Surrogate-model predictions

- Pm-3m PdCu3 (110) on top of Fd-3m Mg2GeO4 (110): ML-estimated r2SCAN+rVV10 (remark: this method failed a lab check: work of separation) ideal work of separation (W_sep) 1.49 J/m2
- Fm-3m HfB12 (110) on top of I-42d CuAlS2 (110): ML-estimated r2SCAN+rVV10 (remark: this method failed a lab check: work of separation) ideal work of separation (W_sep) 2.08 J/m2